Machine-learning estimates, not calculations

When P3221 SiO2(10-10) on P3121 GeO2(10-10) is calculated with ML-r2SCAN+rVV10, the W_sep is 4.46 J m⁻².
When tetragonal TiAl(001) on top of rhombohedral RbTbS2(10-14) is calculated with ML-r2SCAN+rVV10 (remark: this method failed a lab check: work of separation), the W_sep is 1.8 J m⁻².
When cubic Cu3Au(110) on top of tetragonal CoSn2(100) is calculated with ML-r2SCAN+rVV10, the W_sep is 2.16 J m⁻².
We ran ML-r2SCAN+rVV10 on tetragonal V3B2(201) on top of cubic ScPd3(110) and found that its W_sep is 4.1 J m⁻².
When tetragonal Cr5B3(001) on top of tetragonal WO3(001) is calculated with ML-r2SCAN+rVV10 (remark: this method failed a lab check: work of separation), the W_sep is 3.27 J m⁻².
When cubic LaZn(110) on top of cubic HoTl(110) is calculated with ML-r2SCAN+rVV10, the W_sep is 2.07 J m⁻².
We ran ML-r2SCAN+rVV10 on tetragonal IrO2(110) on top of cubic Co2MnGa(100) and found that its W_sep is 3.98 J m⁻².
When the Ni(111)/MnP-type NiSi(210) interface is calculated with ML-r2SCAN+rVV10 (remark: this method has passed no lab check, and failed one on pairs that react), the W_sep is 3.79 J m⁻².
We ran ML-r2SCAN+rVV10 on P-421c Pd4S(110) on P-3m1 SrMg2Sb2(10-11) (remark: this method failed a lab check: work of separation) and found that its W_sep is 2.09 J m⁻².
We ran ML-r2SCAN+rVV10 on hexagonal WN(10-10) on top of tetragonal ZnSnSb2(100) (remark: this method failed a lab check: work of separation) and found that its W_sep is 0.44 J m⁻².
We ran ML-r2SCAN+rVV10 on trigonal Ta2C(0001) on top of orthorhombic KCuO2(010) (remark: this method failed a lab check: work of separation) and found that its W_sep is 0.37 J m⁻².
When orthorhombic YGe(111) on top of cubic ScAl3(110) is calculated with ML-r2SCAN+rVV10, the W_sep is 1.85 J m⁻².
We ran ML-r2SCAN+rVV10 on the Pt3Sn(111)/caesium chloride-type RuSi(110) interface (remark: this method has passed no lab check, and failed one on pairs that react) and found that its W_sep is 3.17 J m⁻².
When cubic TiRu(110) on top of orthorhombic GdGaO3(100) is calculated with ML-r2SCAN+rVV10 (remark: this method failed a lab check: work of separation), the W_sep is 2.86 J m⁻².
We ran ML-r2SCAN+rVV10 on cubic Co2FeAl(100) on top of cubic Ir2P(100) and found that its W_sep is 6.28 J m⁻².
We ran ML-r2SCAN+rVV10 on hexagonal ScB2(10-11) on top of cubic SrS(100) (remark: this method failed a lab check: work of separation) and found that its W_sep is 0.9 J m⁻².
We ran ML-r2SCAN+rVV10 on cubic Na(110) on top of orthorhombic Mo2C(010) and found that its W_sep is 1.77 J m⁻².
When orthorhombic BaCO3(100) on top of orthorhombic GdAlO3(110) is calculated with ML-r2SCAN+rVV10, the W_sep is 1.44 J m⁻².
We ran ML-r2SCAN+rVV10 on hexagonal WS2(0001) on top of orthorhombic NaMgF3(001) and found that its W_sep is 0.22 J m⁻².
We ran ML-r2SCAN+rVV10 on P63/mmc AlTi4N3(0001) on Fm-3m ThN(100) and found that its W_sep is 2.34 J m⁻².
When the Pb(111)/ilmenite-type MgTiO3(10−14) interface is calculated with ML-r2SCAN+rVV10 (remark: this method failed a lab check: a work of adhesion's change between two substrates), the W_sep is 0.46 J m⁻².
We ran ML-r2SCAN+rVV10 on cubic TmAu(111) on top of rhombohedral YOF(0001) (remark: this method failed a lab check: work of separation) and found that its W_sep is 0.91 J m⁻².
When cubic Al(100) on top of cubic TiW(111) [bcc (111)] is calculated with ML-r2SCAN+rVV10, the W_sep is 4 J m⁻².
We ran ML-r2SCAN+rVV10 on I4/mcm Co2B(110) on Pm-3m YZn(100) and found that its W_sep is 4.33 J m⁻².